Calculated results with some random noise added

compound; symmetry; system; method; remark; result
hafnon, HfSiO4; -; 1NN complex of an interstitial H atom with P substituting for Si; approximate HSE06; -; binding energy (positive if they attract) (P_Si(+1) + H_i(-1) → P_Si–H_i(0)) 0.5 eV
Hf0.5Zr0.5O2 in hafnia's polar orthorhombic form, with Hf and Zr in alternate (001) planes; -; substitutional N on the O sublattice next to Ta on the Hf site; approximate HSE06; -; binding energy (positive if they attract) (N_O(+3) + Ta_Hf(+1) → N_O–Ta_Hf(+4)) -0.05 eV
corundum (Al2O3); -; C_O-C_O complex; approximate HSE06; "C_O–C_O(+8) may not be converged; the host may rearrange around C_O–C_O(+8); C_O(+4) may not be converged; a level of C_O–C_O may be missing"; reaction energy gain for C_O(+4) + C_O(+4) → C_O–C_O(+8) -2.4 eV
monoclinic HfO2; P21/c; 1NN complex of Mg on the Hf sublattice with substitutional Zr on the Hf site; approximate HSE06; "the host may rearrange around Mg_Hf–Zr_Hf(+1); a lower state of Mg_Hf–Zr_Hf(+1) may be missing; the host may rearrange around Mg_Hf(+1)"; energy gain upon Mg_Hf(+1) + Zr_Hf(0) → Mg_Hf–Zr_Hf(+1) 0.14 eV
diamond cubic Si; Fd-3m; Sn substituting for Si beside Al in place of one Si atom; approximate HSE06; -; binding energy (positive if they attract) (Al_Si(-1) + Sn_Si(0) → Al_Si–Sn_Si(-1)) 0.04 eV
3C-SiC; -; complex of an Al_Si substitution and a B_Si substitution; approximate HSE06; -; binding energy of the -2 complex -0.64 eV
zinc-blende GaAs; -; B on the Ga sublattice as a nearest neighbour of a vacancy on the As sublattice; approximate HSE06; "the host may rearrange around B_Ga–v_As(-1); B_Ga–v_As can rearrange into a lower defect; v_As can rearrange into a lower defect"; binding energy of the -1 complex -0.39 eV
monoclinic ZrO2; -; substitutional Y on the Zr site directly beside Y at a site normally held by Zr; approximate HSE06; "the host may rearrange around Y_Zr–Y_Zr(+2); the host may rearrange around Y_Zr(+1)"; pair binding energy for a Fermi level at the host's own trapped hole's level 1.35 eV
InGaZnO4; P2/m; complex of substitutional F on the O sublattice and N in place of one O atom, an ordered alloy; approximate HSE06; the host may rearrange around N_O(+2); binding energy (positive if they attract) (F_O(+1) + N_O(+2) → F_O–N_O(+3)) -0.73 eV
β-Si3N4; -; C_N-V_N pair; approximate HSE06; -; binding energy of the +2 complex 0.31 eV
anatase TiO2; -; first-neighbour pair formed by N on the O sublattice and one N atom in place of a host O atom; approximate HSE06; a level of N_O–N_O may be missing; defect-pair binding energy for N_O(-1) + N_O(+5) → N_O–N_O(+4) 4.2 eV
zinc-blende SiGe; -; C_Si-V_Si pair, an ordered alloy; approximate HSE06; "C_Si–v_Si can rearrange into a lower defect; C_Si(0) can rearrange into a lower defect"; fixed-charge binding energy (q = +1) -0.42 eV
rutile SnO2; -; complex of a vacant O site and a H_i interstitial; approximate HSE06; -; Fermi-level-dependent binding energy at the valence band's top -1 eV
fluorite CaF2; -; Y substituting for Ca adjacent to the Na_Ca substitutional defect; approximate HSE06; -; binding energy (positive if they attract) (Na_Ca(-1) + Y_Ca(+1) → Na_Ca–Y_Ca(0)) 0.76 eV
bixbyite Y2O3; -; Ca on Y's site next to Ge on Y's site; approximate HSE06; -; defect-pair binding energy for Ca_Y(-1) + Ge_Y(-1) → Ca_Y–Ge_Y(-2) -0.51 eV
wurtzite AlN; -; substitutional Hf on the Al site as a nearest neighbour of the V_Al defect; approximate HSE06; v_Al can rearrange into a lower defect; binding energy (positive if they attract) (Fermi level at the valence band's top) -0.7 eV